# Output of a DFT surrogate (not first-principles results)

formula	symmetry	theory	vibrational free energy (100 K) [meV/atom]
La2CuZrO6	P21/c	ML-r2SCAN	51.7
olivine-type Mg2GeSe4	-	ML-r2SCAN	26.6
Cu2ZnGeS4	I-42m	ML-r2SCAN	35.6
LiSH·H2O	C2/m, #12	ML-r2SCAN	169.7
SrCaAgF5	P2_1/c, #14	ML-r2SCAN	35.5
GaSiCN	P3m1, #156	ML-r2SCAN	96.3
YHgInS4	Imma, #74	ML-r2SCAN	26.6
Mo2OF8	P1	ML-r2SCAN+U+rVV10	56.6
Cu2HgSnS4	Pmn2_1, #31	ML-r2SCAN	27.0
YF3	P63/m	ML-r2SCAN	50.2
IrSbS	P2_1/c, #14	ML-r2SCAN	36.5
Ba3HfSe5	P63/mcm	ML-r2SCAN	11.7
Sr2Ca2MnZn4Ga2P8	P2_1, #4	ML-r2SCAN+rVV10	32.6
In2HoAs3O12	P6_3/m, #176	ML-r2SCAN	70.5
K3CeSc2Se6	C2/m, #12	ML-r2SCAN+rVV10	20.0
Te6H6N9K3O3	P-62c, #190	ML-r2SCAN+rVV10	116.1
TlCoCl3	P6_3/mmc, #194	ML-r2SCAN+U+rVV10	16.9
Na2B14P2O5N14H2	P-1, #2	ML-r2SCAN+rVV10	146.1
G-phase Nb6Ni16Ge7	-	ML-r2SCAN	33.4
NdZn2Al2	P21	ML-r2SCAN	28.9
CaMgH4	Cmc2_1, #36	ML-r2SCAN	129.3
Y3ZnWSe2S6	C2/c	ML-r2SCAN+rVV10	31.3
MnFeCo14	Amm2, #38	ML-r2SCAN	35.7
Cd3Cu2H2O5	Immm, #71	ML-r2SCAN	87.6
Na3CePu3S8	R-3m	ML-r2SCAN+rVV10	25.5
Cu2HgSnTe4	I-42m	ML-r2SCAN	10.7
Mn5Si3-type Y5Si3	-	ML-r2SCAN	27.4
AgZn2BSe4	I-42m, #121	ML-r2SCAN	30.4
CoIn7V8O28	P1, #1	ML-r2SCAN+U	66.1
K2Li2ZrSe4	C2/m, #12	ML-r2SCAN	25.2
Pb2(CO3)F2	Pbcn, #60	ML-r2SCAN	63.5
NiMgF6	P-1	ML-r2SCAN+U	62.8